Surrogate-model predictions

Within ML-r2SCAN+rVV10, orthorhombic YGe (001) grown on hexagonal ruthenium (10-10) is found to have an ideal work of separation of 3.38 J/m². Within ML-r2SCAN+rVV10, cubic nickel oxide (100) grown on orthorhombic ruthenium diarsenide (101) is found to have an ideal work of separation of 1.09 J/m². Within ML-r2SCAN+rVV10, orthorhombic ZrPtGe (100) grown on cubic lithium hydride (100) (remark: this method failed a lab check: work of separation) is found to have an ideal work of separation of 1.16 J/m². monoclinic Pt3Si (11-1) grown on orthorhombic SrSn (010) was studied in ML-r2SCAN+rVV10, where its ideal work of separation equals 2.13 J/m². Im-3m W(110) on P63/mmc MoSe2(0001) was studied in ML-r2SCAN+rVV10 (remark: this method failed a lab check: work of separation), where its ideal work of separation equals 1.17 J/m². Within ML-r2SCAN+rVV10, I4/mmm WSi2(101) on F-43m CuI(110) (remark: this method failed a lab check: work of separation) is found to have an ideal work of separation of 0.95 J/m². hexagonal cadmium selenide (10-10) grown on cubic rubidium iodide (100) was studied in ML-r2SCAN+rVV10, where its ideal work of separation equals 0.26 J/m². Within ML-r2SCAN+rVV10, Fm-3m Al(100) on Pm-3m SrZrO3(100) (remark: this method failed a lab check: work of separation) is found to have an ideal work of separation of 1.41 J/m². P63/mmc BaAgSb(11-20) on P-3m1 CaCd2Sb2(0001) was studied in ML-r2SCAN+rVV10, where its ideal work of separation equals 0.99 J/m². Within ML-r2SCAN+rVV10, Fm-3m LaMg3(110) on Fm-3m PtIn2(110) is found to have an ideal work of separation of 2.1 J/m². orthorhombic ditungsten carbide (010) grown on rhombohedral cesium germanium iodide (11-20) was studied in ML-r2SCAN+rVV10 (remark: this method failed a lab check: work of separation), where its ideal work of separation equals 1.65 J/m². Within ML-r2SCAN+rVV10, hexagonal osmium (0001) grown on hexagonal CoSn (0001) is found to have an ideal work of separation of 5.51 J/m². Within ML-r2SCAN+rVV10, Fm-3m Pd(111) on Ibam SiS2(100) (remark: this method failed a lab check: work of separation) is found to have an ideal work of separation of 1.33 J/m². cubic cadmium telluride (110) grown on cubic rubidium oxide (110) was studied in ML-r2SCAN+rVV10, where its ideal work of separation equals 0.94 J/m². Within ML-r2SCAN+rVV10, rhombohedral antimony (0001) grown on cubic cesium hexachlorostannate (100) (remark: this method failed a lab check: work of separation) is found to have an ideal work of separation of 0.17 J/m². hexagonal nickel nitride (0001) grown on orthorhombic RuGa2 (001) was studied in ML-r2SCAN+rVV10 (remark: this method failed a lab check: work of separation), where its ideal work of separation equals 4.41 J/m². tetragonal lanthanum copper oxysulfide (001) grown on tetragonal Cu2HgSiTe4 (001) was studied in ML-r2SCAN+rVV10, where its ideal work of separation equals 1 J/m². orthorhombic Cu3Sn (021) grown on rhombohedral antimony (0001) was studied in ML-r2SCAN+rVV10, where its ideal work of separation equals 0.82 J/m². cubic ruthenium aluminide (110) grown on tetragonal molybdenum dioxide (001) was studied in ML-r2SCAN+rVV10, where its ideal work of separation equals 2.45 J/m². Fm-3m ZrO2(111) on Cmcm TlI(010) was studied in ML-r2SCAN+rVV10, where its ideal work of separation equals 0.29 J/m². Within ML-r2SCAN+rVV10, Zn(0001) on Ta3N5(011) (pseudobrookite structure) (remark: this method failed its lab check) is found to have an ideal work of separation of 0.96 J/m². Within ML-r2SCAN+rVV10, hexagonal yttrium disilicide (11-20) grown on cubic ScPt3 (110) is found to have an ideal work of separation of 3.75 J/m². tungsten (110) [Im-3m] grown on cubic aluminum arsenide (100) was studied in ML-r2SCAN+rVV10 (remark: this method failed a lab check: work of separation), where its ideal work of separation equals 3.26 J/m². rhombohedral Mo3Te4 (10-11) grown on cubic bismuth silicon oxide (100) was studied in ML-r2SCAN+rVV10 (remark: this method failed a lab check: work of separation), where its ideal work of separation equals 0.62 J/m². Within ML-r2SCAN+rVV10, Pnma IrGe(101) on I4/mmm ZrAl3(101) is found to have an ideal work of separation of 3.38 J/m². Within ML-r2SCAN+rVV10, cubic NdCd (111) grown on cubic HfRu (100) is found to have an ideal work of separation of 3.51 J/m². Within ML-r2SCAN+rVV10, rhombohedral Bi3Se4 (0001) grown on rhombohedral alumina (0001) (remark: this method failed a lab check: work of separation) is found to have an ideal work of separation of 0.39 J/m². Fm-3m AgCl(110) on Fd-3m Ge(111) was studied in ML-r2SCAN+rVV10, where its ideal work of separation equals 1.14 J/m². P6/mmm NbAu2(11-20) on P-3m1 Ag2F(10-10) was studied in ML-r2SCAN+rVV10, where its ideal work of separation equals 2.3 J/m². cubic zinc sulfide (111)A grown on rhombohedral bismuth telluride (0001) was studied in ML-r2SCAN+rVV10, where its ideal work of separation equals 0.26 J/m². Within ML-r2SCAN+rVV10, tetragonal V8N (100) grown on cubic dysprosium oxide (110) (remark: this method failed a lab check: work of separation) is found to have an ideal work of separation of 2.51 J/m². Pm-3m Pd3Sn(111) on Pm-3m ThRh3(100) was studied in ML-r2SCAN+rVV10, where its ideal work of separation equals 3.35 J/m².